ML estimates (not first-principles results).

ML-r²SCAN predicts that a neutral Sb vacancy in SbVO4 in I41/amd (Sb-rich) has an energy of formation with atoms fixed at their unrelaxed positions of 7.4 eV.
ML-r²SCAN gives a neutral carbon vacancy in Pr$_{3}$Hf$_{2}$Nb$_{4}$InC$_{7}$ in Cmmm (C-rich) an energy of formation with atoms fixed at their unrelaxed positions of 1.99 eV.
ML-r²SCAN predicts that a neutral O vacancy in Ca3CuSnO6 in C2/c (O-rich) has an energy of formation with atoms fixed at their unrelaxed positions of 4.44 eV.
ML-r²SCAN gives a neutral iridium vacancy in TaIr$_{3}$ in R-3m (Ir-rich) an energy of formation with atoms fixed at their unrelaxed positions of 3.35 eV.
ML-r2SCAN+rVV10 predicts that a neutral indium vacancy in SrGaInSe$_{4}$ in P4/nbm (In-rich) has an energy of formation with atoms fixed at their unrelaxed positions of 5.04 eV.
ML-r²SCAN gives a neutral sulfur vacancy in Zr$_{2}$BS MAX phase (S-rich) an energy of formation with atoms fixed at their unrelaxed positions of 4.74 eV.
ML-r²SCAN gives a neutral hafnium vacancy in Hf$_{4}$AlC$_{3}$ in P6$_{3}$/mmc (Hf-rich) an energy of formation with atoms fixed at their unrelaxed positions of 6.2 eV.
ML-r2SCAN+rVV10 gives a neutral selenium vacancy in SiMoSe$_{4}$ in Amm2 (Se-rich) an energy of formation with atoms fixed at their unrelaxed positions of 3.02 eV.